Estimates, from a fitted model

For each compound: ML-estimated rigidity modulus [GPa]; ML-estimated thermal conductivity [W/(cm K)]; ML-estimated bulk modulus K [GPa]
Sm2Hf2O7 94, 0.0196, 175
MnSn0.1Al0.9Cu2 (space group Fm-3m) 49.1, 0.387, 109
Ir₀.₉B₀.₁ 174, 0.498, 358
TaNbFe₂O₈ 79, 0.0350, 200
Ta0.8Ni0.2C0.994 162, 0.200, 302
N₃Sn₄ 38.8, 0.124, 57
TaTlO₄ 58, 0.0466, 174
Hf₆Co₄Si₃Sn₅ 76, 0.074, 139
LaMoBe 32.4, 0.095, 81
Zn₃Be₃Sn₆As₁₆Te₆ 28.5, 0.0179, 49.5
MnHg3Pt2Pb 27.8, 0.127, 95
F₁₇Sb₃Tl₂ 8.8, 0.0102, 16.0
MoNbPd 74, 0.396, 224
Ti6GaSiC4 134, 0.268, 170
Ca2TaN3 55, 0.0485, 96
ScMn₂N₂ 94, 0.152, 152
K₂FeCuF₆ 25.3, 0.0210, 60
Sr₀.₉O₁.₉₆₈F₀.₁ 34.5, 0.0188, 82
BaPd₁.₁₆Rh₀.₈₄Sb₂ 27.7, 0.141, 60
ScCo4B4 125, 0.180, 234
yttrium pentaborate (YB₅O₉) 78, 0.065, 139
AgIr₂Te₀.₀₇S₃.₉₃ 33.1, 0.0360, 110
PPt 58, 0.197, 186
SrMn3O4 55, 0.0356, 110
selenium(VI) fluoride (SeF₆) 4.27, 0.0147, 6.9
Mn₁.₉₅Mo₀.₀₅AlB₂ 105, 0.154, 127
NbC₀.₄₉N₀.₄₉ 187, 0.53, 310
ZrN0.5704O0.3647 123, 0.244, 219
La₂Zr₂Se₂O₅ 55, 0.0299, 108